Approximate values: calculated results with some random noise added.

For reference, the approximate r2SCAN energy of segregation to the interface from within Si0.5Ge0.5 for the Si0.5Ge0.5/Si(001) interface containing Cu interstitials (sheet concentration of 0.84×10¹⁴ atoms/cm²) (remark: another sort of site lies lower; the alloy is an ordered stand-in) is -0.22 eV.
We report the approximate HSE06 E_seg (from bulk Ge) for interstitial H at the Ge/Si(110) interface (sheet concentration of 1.59×10¹⁴ atoms/cm²) as 0.07 eV.
Turning to a substitutional S impurity (Ge or Si site) at the Si0.75Ge0.25-on-Si(001) interface (sheet concentration of 1.69×10¹⁴ atoms/cm²) (remark: the alloy is an ordered stand-in), the approximate HSE06 E_seg (from bulk Si) amounts to -0.1 eV.
The E_seg (from bulk Si) for the Si0.5Ge0.5/Si(110) interface containing Li interstitials (sheet concentration of 1.19×10¹⁴ atoms/cm²) (remark: the alloy is an ordered stand-in), according to approximate HSE06, is -0.1 eV.
Based on approximate HSE06, the energy of segregation to the interface from within GaP for Li as an interstitial at the interface of GaP on Si(001) (1.69×10¹⁴ per cm²) is estimated at -0.43 eV.
Estimated energy of segregation to the interface from within Si0.75Ge0.25 for a substitutional N impurity (Ge or Si site) at the Si0.75Ge0.25-on-Si(001) interface (sheet concentration of 1.69×10¹⁴ atoms/cm²) (remark: another sort of site lies lower; the alloy is an ordered stand-in; a nearly equal site gives another shift) (approximate HSE06): about -0.01 eV.
For reference, the approximate HSE06 E_seg (from bulk Si) for the Si0.75Ge0.25/Si(001) interface containing Li interstitials (sheet concentration of 1.69×10¹⁴ atoms/cm²) (remark: the alloy is an ordered stand-in) is about -0.03 eV.
Note that the approximate r2SCAN energy of segregation to the interface from within In0.5Ga0.5P for Se incorporated on the P sublattice at the In0.5Al0.5P-on-In0.5Ga0.5P(001) interface (sheet concentration of 1.55×10¹⁴ atoms/cm²) is 0.10 eV.
The energy of segregation to the interface from within Si0.5Ge0.5 that approximate r2SCAN assigns to a substitutional Bi impurity (Ge or Si site) at the Si0.5Ge0.5-on-Si(110) interface (sheet concentration of 0.6×10¹⁴ atoms/cm²) (remark: the alloy is an ordered stand-in) is about -0.03 eV.
According to approximate HSE06, the E_seg (from bulk Si) for a substitutional Ga impurity (Ge or Si site) at the Si0.5Ge0.5-on-Si(001) interface (sheet concentration of 1.69×10¹⁴ atoms/cm²) (remark: the alloy is an ordered stand-in) equals -0.3 eV.
Result for Na as an interstitial at the interface of GaP on Si(001) (1.69×10¹⁴ per cm²), approximate r2SCAN level, energy of segregation to the interface from within GaP: about -0.23 eV.
In the case of substitutional Ga on Ge or Si sites at the Ge/Si(001) interface (sheet concentration of 1.69×10¹⁴ atoms/cm²), the E_seg (from bulk Ge) from approximate r2SCAN is about 0.12 eV.
